* Sr₂Zn₄Ga₃Ge (P4̄m2, #115), (112) surface plane: ML-RPBE adsorption energy of C by RPBE 3.44 eV